Predictions of a model fitted to DFT for materials that may not exist (not simulated directly)

ML-DFT-r2SCAN run on LiAlCr₄Te₈ [F-43m, no. 216] finished: ΔEf = -0.6 eV/atom
ML-DFT-HSE06 run on Sr3In2As4 [C2/c], Zn on In's site (remark: further charges may be stable) finished: E(0/-1) - E_VBM = 0.0 eV
ML-DFT-r2SCAN run on interface between CdW and a-Al₂O₃ (remark: a learned potential made the glass) finished: rigid work of separation = 0.7 J/m²
ML-DFT-r2SCAN run on CaTaAsO₆ [P312, no. 149], (0001)-oriented surface, from the bulk band edges finished: E_vac − E_VBM = 5.5 eV